* Y6Os5Zn [Cmmm]: ML-DFT-r2SCAN 450 nm reflectance 39.8 %
* Y3NiAg2Sn3 [P-62m]: ML-DFT-r2SCAN 450 nm reflectance 47.2 %
* Ba2MgAg4Ga3 [P-4m2]: ML-DFT-r2SCAN 450 nm reflectance 60.7 %
* K3Y8Rh4Au [Aem2]: ML-DFT-r2SCAN 450 nm reflectance 44.5 %
* YScIn2Co4 [Pmm2]: ML-DFT-r2SCAN 450 nm reflectance 51.5 %
* CaLaNi4Si2 [P-6m2]: ML-r²SCAN+rVV10 450 nm reflectance 46.4 %
* Sr2ZrAl3 [Pmm2]: ML-DFT-r2SCAN 450 nm reflectance 47.8 %
* Sc2Rh4GeSi [Amm2]: ML-DFT-r2SCAN 450 nm reflectance 46.3 %
* Sr3Ir3O11 [Pn-3]: ML-DFT-r2SCAN 450 nm reflectance 18.4 %
* Sn3CuAg2Zn3 [P-62m]: ML-DFT-r2SCAN 450 nm reflectance 76.0 %
* LaTi4Si3 [P4/mmm]: ML-DFT-r2SCAN 450 nm reflectance 47.5 %
* ScPt16Al12 [I-43m]: ML-DFT-r2SCAN 450 nm reflectance 50.2 %
* Ca3Co4Zn4 [I-43m]: ML-DFT-r2SCAN 450 nm reflectance 53.4 %
* Hf5CrRu4 [Pmma]: ML-DFT-r2SCAN 450 nm reflectance 48.2 %
* Nb20Zn3Ni2S40 [R3m]: ML-DFT-r2SCAN 450 nm reflectance 34.1 %
* La2Dy3Pt4 [P21/c]: ML-DFT-r2SCAN 450 nm reflectance 40.4 %